Output of a DFT surrogate for known or invented materials (not simulated directly):

Calculations on SrCl2(111)/MgSe2(100) with ML-r2SCAN+rVV10 with HSE06 band edges yield a valence offset (film less substrate) of -2.60 eV.

With ML-r2SCAN+rVV10, we obtain for the (110) surface of Mg3S2Se [Cmc21, no. 36] a surface energy of 0.66 J/m2.

Calculations on AlMg2AgSe4 [I-42m, no. 121] with ML-r2SCAN and r2SCAN+rVV10 yield an electronic permittivity of 5.08.

Calculations on Ba9As2Se6 [Pnnm] with ML-r2SCAN yield a mean lattice thermal conductivity with one isotope of each element at 300 K by the Boltzmann equation in r2SCAN of 1.30 W/(m K).